Estimated by a model fitted to DFT

## cubic La(111) grown on MgMoN2(0001)
ML-r2SCAN+rVV10 results
remark: this method failed a lab check: work of separation
interfacial work of separation: 2.3 J/m^2

## P21212 Pd7Se4(100) on P21/c TaON(100)
ML-r2SCAN+rVV10 results
remark: this method failed a lab check: work of separation
interfacial work of separation: 1.1 J/m^2

## HfIr3(100) grown on LiZnP(110)
ML-r2SCAN+rVV10 results
remark: this method failed a lab check: work of separation
interfacial work of separation: 3.7 J/m^2

## I-42d ZnSnSb2(101) on P42/mnm CoF2(100)
ML-r2SCAN+rVV10 results
interfacial work of separation: 0.6 J/m^2

## I4/mmm ZrH2(101) on C2/m CoGe(110)
ML-r2SCAN+rVV10 results
interfacial work of separation: 2.8 J/m^2

## Ru(10-10) grown on TlInTe2(110)
ML-r2SCAN+rVV10 results
remark: this method failed a lab check: work of separation
interfacial work of separation: 2.5 J/m^2

## BaSrTi2O6(100) [perovskite (110)] grown on Si3Ge(110) [diamond structure (100)]
ML-r2SCAN+rVV10 results
interfacial work of separation: 1.4 J/m^2

## Au(111)/brookite-structured TiO2(001)
ML-r2SCAN+rVV10 results
remark: this method failed a lab check: a work of adhesion's change between two substrates
interfacial work of separation: 0.6 J/m^2

## MoSi2(101) grown on LiZn(110)
ML-r2SCAN+rVV10 results
interfacial work of separation: 2.5 J/m^2

## P63/mmc NiAs(10-10) on P21/m HfS3(001)
ML-r2SCAN+rVV10 results
remark: this method failed a lab check: work of separation
interfacial work of separation: 0.3 J/m^2

## NiCl2(0001) grown on In2O3(110)
ML-r2SCAN+rVV10 results
interfacial work of separation: 0.3 J/m^2

## MoSe2(0001) grown on Mg3Sb2(0001)
ML-r2SCAN+rVV10 results
interfacial work of separation: 0.4 J/m^2

## I4/mmm Sr3Ti2O7(001) on P-4m2 AlInP2(100) [zincblende (110)]
ML-r2SCAN+rVV10 results
interfacial work of separation: 1.1 J/m^2

## TiN(001)/WO3(010)
ML-r2SCAN+rVV10 results
remark: this method failed a lab check: a work of adhesion's change between two substrates
interfacial work of separation: 1.2 J/m^2

## F-43m BeS(110) on Fm-3m Li2S(110)
ML-r2SCAN+rVV10 results
interfacial work of separation: 0.3 J/m^2

## tetragonal GeO2(110) grown on CuFeO2(01-12)
ML-r2SCAN+rVV10 results
interfacial work of separation: 2.1 J/m^2

## CuAu(001) grown on Hf3Si2(110)
ML-r2SCAN+rVV10 results
interfacial work of separation: 4.3 J/m^2

## P-3m1 Ti2O(10-10) on P3121 GeO2(10-10)
ML-r2SCAN+rVV10 results
remark: this method failed a lab check: work of separation
interfacial work of separation: 4.9 J/m^2

## PtTe2(0001) grown on Nb2Se3(10-1)
ML-r2SCAN+rVV10 results
interfacial work of separation: 0.4 J/m^2

## Ni(111)/Ta2O5(111)
ML-r2SCAN+rVV10 results
remark: this method failed a lab check: a work of adhesion's change between two substrates
interfacial work of separation: 1.2 J/m^2

## AgTaF6(001) grown on CsPbF3(100)
ML-r2SCAN+rVV10 results
interfacial work of separation: 0.7 J/m^2

## Cd(10-10) grown on SnWO4(010)
ML-r2SCAN+rVV10 results
remark: this method failed a lab check: work of separation
interfacial work of separation: 0.5 J/m^2

## Pnma NdGaO3(001) on Pnma LaGaO3(100)
ML-r2SCAN+rVV10 results
interfacial work of separation: 3.2 J/m^2

## Ir(100) grown on In4Se3(010)
ML-r2SCAN+rVV10 results
remark: this method failed a lab check: work of separation
interfacial work of separation: 1.6 J/m^2